Machine-learning estimates, not calculations

rhombohedral LaAlO3, C occupying one Al site paired with W on the Al sublattice at nearest-neighbour distance | estimated HSE06 | complex binding energy for total charge +3 0.25 eV
rutile (TiO2), complex of a Lu_Ti substitution and an Y_Ti substitution | ML-HSE06 (remark: shallow levels aren't counted) | transition level above valence band (0/-2) 0.6 eV
zinc-blende GaAs, C_Ga-Mg_Ga pair | estimated HSE06 | neutral binding energy 1.79 eV
C (Fd-3m), C_i-Ni_i complex | ML-estimated HSE06 (remark: shallow levels aren't counted) | position of the 0/-1 level above the VBM 3.75 eV
SiC (F-43m), Ni_Si bound to a nearest-neighbour Si vacancy [0], 3C | ML-predicted r2SCAN | migration barrier 4.14 eV
HfO2 (Pca21), Sn at a site normally held by Hf immediately neighbouring a single Mo atom replacing Hf | ML-estimated HSE06 | reaction energy gain for Mo_Hf(+1) + Sn_Hf(0) → Mo_Hf–Sn_Hf(+1) 0.12 eV
silicon, Se on Si's site next to interstitial Mn | estimated HSE06 | energy lowering upon pairing, Se_Si(0) + Mn_i(+1) → Se_Si–Mn_i(+1) 1.14 eV
monoclinic ZrO2, 0 state of interstitially diffusing Ag | estimated r2SCAN | diffusion barrier 2.01 eV
wurtzite GaN, Sb_Ga substitution paired with a Fe_i interstitial | ML-estimated HSE06 | pair binding energy for a Fermi level at the valence band's top -2.04 eV
rock-salt MgO, Se on O's site next to Ti on Mg's site | ML-estimated HSE06 | neutral complex dissociation energy 0.51 eV
molybdenite (MoS2) (P63/mmc), H_i defect in the first coordination shell of an interstitial Cr atom | surrogate HSE06 | binding energy (positive if they attract) (Cr_i(+1) + H_i(0) → Cr_i–H_i(+1)) 1.49 eV
zinc-blende SiGe, complex of Br in place of one Ge atom and Sb at a Si site, an ordered alloy | ML-HSE06 (remark: shallow levels aren't counted) | +1/0 level relative to the VBM 0.71 eV
bixbyite In2O3, Ga on In's site next to Sc on In's site | estimated HSE06 (remark: shallow levels aren't counted) | ε(+1/0) measured down from the conduction band edge 2.08 eV
hafnon, HfSiO4, B substituting for Si paired with an interstitial K atom at nearest-neighbour distance | ML-estimated HSE06 (remark: shallow levels aren't counted) | energy of the +2/+1 transition above the valence band top 0.14 eV
Cu2O (Pn-3m), +1 state of Pd interstitial, cuprite | surrogate HSE06 | migration barrier 0.54 eV
monoclinic Ga2O3, nearest-neighbour pair of substitutional Sb on the Ga site and the Si_Ga substitutional defect | estimated HSE06 (remark: shallow levels aren't counted) | (+3/+1) level measured from the valence band maximum 3.05 eV
ZnSe (F-43m), P_Se with a neighbouring V_Se in charge state +1, zinc-blende | ML-r2SCAN | kinetic barrier to long-range diffusion 1.63 eV
α-Al2O3, Re(i) in the +2 charge state | ML-predicted HSE06 | migration barrier 3.43 eV
wurtzite AlN (P63mc), Mo_Al substitution beside Mn in place of one Al atom | ML-predicted HSE06 (remark: shallow levels aren't counted) | transition level above valence band (-1/-2) 5.16 eV
Hf0.5Zr0.5O2 in hafnia's polar orthorhombic form, with Hf and Zr in alternate (001) planes, Ga occupying one O site directly beside Sb on the Hf sublattice | ML-predicted HSE06 | binding energy (positive if they attract) (Ga_O(-3) + Sb_Hf(-1) → Ga_O–Sb_Hf(-4)) 0.49 eV
IGZO (P2/m, No. 10), complex of a vanadium interstitial defect and a missing gallium atom, compositionally ordered alloy | ML-predicted HSE06 (remark: shallow levels aren't counted) | transition level below conduction band (+2/+1) 2.62 eV
zinc-blende ZnTe, H at an interstitial site paired with Li on the Zn sublattice at nearest-neighbour distance | ML-estimated HSE06 | defect-pair binding energy for Li_Zn(-1) + H_i(-1) → Li_Zn–H_i(-2) -0.29 eV
litharge-type SnO, Mn on the Sn sublattice immediately neighbouring interstitial Mn | ML-predicted HSE06 (remark: shallow levels aren't counted) | transition level above valence band (+2/+1) 0.56 eV
wurtzite ZnO (P63mc), Ta on Zn's site next to Zr on Zn's site | surrogate HSE06 (remark: shallow levels aren't counted) | thermodynamic +5/+4 level above the valence band 1.22 eV